Machine-learning estimates, not calculations

- SmRh(111) on Pb(110): ML-estimated r2SCAN+rVV10 work of separation 2.04 J m-2
- Hf₅Ge₃(101̄1) on Cu(111): ML-estimated r2SCAN+rVV10 work of separation 2.98 J m-2
- R-3c Ga2O3(10-11) on Pnma SrCaSi(100): ML-estimated r2SCAN+rVV10 work of separation 2.33 J m-2
- AcOBr(001) on BaSnO₃(100): ML-estimated r2SCAN+rVV10 work of separation 0.45 J m-2
- LaAsTe(001) on AlGaAs₂(112) [zincblende (110)]: ML-estimated r2SCAN+rVV10 work of separation 0.63 J m-2
- Ti₂Se(110) on cubic ZnS(110): ML-estimated r2SCAN+rVV10 (remark: this method failed a lab check: work of separation) work of separation 2.12 J m-2
- MnAl(001) on HfN(100): ML-estimated r2SCAN+rVV10 work of separation 2.72 J m-2
- Cu₂GeTe₃(101) on CaMg₂N₂(0001): ML-estimated r2SCAN+rVV10 (remark: this method failed a lab check: work of separation) work of separation 0.95 J m-2
- Lu₂Ti₂O₇(100) on TaON(100): ML-estimated r2SCAN+rVV10 work of separation 1.81 J m-2
- YB₄(001) on In₂O₃(100): ML-estimated r2SCAN+rVV10 (remark: this method failed a lab check: work of separation) work of separation 3.17 J m-2
- rhombohedral Ga₂O₃(101̄1) on TeO₂(100): ML-estimated r2SCAN+rVV10 work of separation 0.74 J m-2
- Ho(0001) on V(100): ML-estimated r2SCAN+rVV10 work of separation 3.25 J m-2
- Ni₃Sn₄(100) on BiOCl(001): ML-estimated r2SCAN+rVV10 (remark: this method failed a lab check: work of separation) work of separation 0.87 J m-2
- HoRh(111) on MgAu(111): ML-estimated r2SCAN+rVV10 work of separation 3.18 J m-2
- P21/c MoO2(010) on Pm-3m Ti3AlN(100): ML-estimated r2SCAN+rVV10 work of separation 2.78 J m-2
- HfB₂(101̄1) on Na₄OI₂(001): ML-estimated r2SCAN+rVV10 (remark: this method failed a lab check: work of separation) work of separation 0.72 J m-2